Properties predicted by machine learning for possibly hypothetical materials (not calculations):

Na2Sn2Se3 [Cc] was studied in ML-r²SCAN, where its bulk modulus equals 18.0 GPa.
Within ML-r²SCAN, La2CoRu [Pmmn] is found to have a plasma frequency of 2.21 eV.
Within ML-HSE06 + spin-orbit coupling, the junction between In0.6875Al0.3125As0.25P0.75 and GaAsP (37.5% P) grown on Al0.125Ga0.875Sb(001) (remark: this method failed a lab check) is found to have an electron barrier from the first layer into the second of -0.34 eV.
a-Mg0.57La0.3Ti0.13O1.28 was studied in an ML model of a learned potential, where its density equals 4.50 g/cm³.